Formula  Symmetry  Functional  Remark  Result
CaZn$_{2}$O$_{3}$  Immm, orthorhombic  ML-r2SCAN  without LO-TO splitting  highest zone-center phonon frequency 542 cm-1
Au$_{2}$Ga contact on Si (001), with Ca segregated at the interface  -  ML-r2SCAN with HSE06 band edges  this method failed a lab check  electron barrier 0.43 eV